Estimated by a model fitted to DFT

compound & case & theory & binding energy for Ag$_{Si}^{-2}$ + Lu$_{Si}^{-1}$ ⇌ (Ag$_{Si}$-Lu$_{Si}$)$^{-3}$ (positive means attraction) [eV] \\
\hline
beta-Si$_{3}$N$_{4}$ & complex formed by a silver atom occupying a silicon lattice site and a lutetium atom occupying a silicon lattice site & ML-estimated HSE06 & -0.54 \\